# Approximate values from a learned model for materials that may not exist (not first-principles results)

We ran ML-HSE06 on an AsF5(110) slab (space group C2/c, no. 15) (from the bulk band edges) and found that its E_vac − E_VBM is 11.92 eV. When the (01-12) surface of lithium silver fluoride LiAgF2 (space group R-3m, no. 166) (from the bulk band edges) is calculated with ML-r2SCAN, the E_vac − E_VBM is 6.18 eV. We ran ML-HSE06 on the (110) surface of magnesium manganese chromium selenide MgMnCr4Se8 (space group F-43m, no. 216) (from the bulk band edges) and found that its E_vac − E_VBM is 6.09 eV. We ran ML-r2SCAN on a Sn4NiZn3P16O48(011) slab (space group P1, no. 1) (from the bulk band edges) and found that its E_vac − E_VBM is 7.33 eV. We ran ML-HSE06 on a K2SiAs2(101) slab (space group Ibam, no. 72) (from the bulk band edges) and found that its E_vac − E_VBM is 3.39 eV. When a ZnBeCsSbO5(010) slab (space group P-1, no. 2) (from the bulk band edges) is calculated with ML-r2SCAN, the E_vac − E_VBM is 4.60 eV. When a Sr3P2O8(01-15) slab (space group R-3m, no. 166) (from the bulk band edges) is calculated with ML-HSE06, the E_vac − E_VBM is 7.75 eV. We ran ML-r²SCAN+rVV10 on a 2H-TaNaS2(0001) slab (from the bulk band edges) and found that its E_vac − E_VBM is 1.91 eV. We ran ML-r²SCAN+rVV10 on the (100) surface of strontium selenide SrSe3 (space group Aea2, no. 41) (from the bulk band edges) and found that its E_vac − E_VBM is 4.83 eV. When a Sb6S5O10(10-10) slab (space group P-6, no. 174) (from the bulk band edges) is calculated with ML-HSE06, the E_vac − E_VBM is 6.48 eV. When the (11-20) surface of Bi6SeO12 (space group R-3) (from the bulk band edges) is calculated with ML-HSE06, the E_vac − E_VBM is 5.41 eV. When a GeSe2O6(100) slab (space group P21/c, no. 14) (from the bulk band edges) is calculated with ML-HSE06, the E_vac − E_VBM is 9.70 eV. We ran ML-r²SCAN+rVV10 on the (110) surface of strontium tin selenide Sr2SnSe4 (space group Ama2, no. 40) (from the bulk band edges) and found that its E_vac − E_VBM is 6.33 eV. When a Sn2Mn3CaBaF15(20-1) slab (space group Cm, no. 8) (from the bulk band edges) is calculated with ML-r²SCAN+U, the E_vac − E_VBM is 6.18 eV. We ran ML-HSE06 on the (110) surface of Cu2MgGeSe4 (space group Pmn21) (from the bulk band edges) and found that its E_vac − E_VBM is 5.47 eV. When the (110) surface of ZnIn6As4Se4 (space group F-43m) (from the bulk band edges) is calculated with ML-r²SCAN+rVV10, the E_vac − E_VBM is 5.37 eV. When the (11-1) surface of thulium yttrium oxide TmYO3 (space group C2, no. 5) (from the bulk band edges) is calculated with ML-r2SCAN (remark: 4f levels left out), the E_vac − E_VBM is 5.49 eV. When a PbPt2P4O14(001) slab (space group P-1, no. 2) (from the bulk band edges) is calculated with ML-HSE06, the E_vac − E_VBM is 7.29 eV. When the (001) surface of GeNbO3 (space group C2/m) (from the bulk band edges) is calculated with ML-HSE06, the E_vac − E_VBM is 5.34 eV. When a Tc2InAlCa4O12(010) slab (space group P21/c, no. 14) (from the bulk band edges) is calculated with ML-r2SCAN, the E_vac − E_VBM is 4.86 eV. When the (11-1) surface of Ga3N2O2F11 (space group C2/c) (from the bulk band edges) is calculated with ML-r2SCAN, the E_vac − E_VBM is 8.92 eV. We ran ML-r2SCAN on the (201) surface of Ba2OF5 (space group P42/m) (from the bulk band edges) and found that its E_vac − E_VBM is 6.91 eV. We ran ML-r2SCAN on the (321) surface of magnesium cobalt oxide Mg15CoO16 (space group P2, no. 3) (from the bulk band edges) and found that its E_vac − E_VBM is 4.38 eV. We ran ML-HSE06 on a KGeCl5(100) slab (space group C2/c, no. 15) (from the bulk band edges) and found that its E_vac − E_VBM is 7.98 eV. We ran ML-r2SCAN on the (011) surface of Ca2Hg3Bi2O8 (space group C2) (from the bulk band edges) and found that its E_vac − E_VBM is 5.31 eV. We ran ML-HSE06 on the (010) surface of iron niobium oxide FeNbO4 (space group C2/m, no. 12) (from the bulk band edges) and found that its E_vac − E_VBM is 7.68 eV. When the (100) surface of SrP4Se2 (space group Pnma) (from the bulk band edges) is calculated with ML-HSE06, the E_vac − E_VBM is 5.37 eV. We ran ML-HSE06 on a Mo2GeO5(11-20) slab (space group R3, no. 146) (from the bulk band edges) and found that its E_vac − E_VBM is 5.94 eV. When a Gd2O2CN2(10-12) slab (space group P-3m1, no. 164) (from the bulk band edges) is calculated with ML-r2SCAN, the E_vac − E_VBM is 5.74 eV. We ran ML-HSE06 on the (210) surface of SmBS3 (space group Pna21) (from the bulk band edges) (remark: 4f levels left out) and found that its E_vac − E_VBM is 6.79 eV. When the (11-2) surface of potassium palladium fluoride K2PdF4 (space group C2/m, no. 12) (from the bulk band edges) is calculated with ML-r2SCAN, the E_vac − E_VBM is 6.04 eV. When the (100) surface of CdSiP2 (space group I-42d) (from the bulk band edges) is calculated with ML-HSE06, the E_vac − E_VBM is 5.94 eV.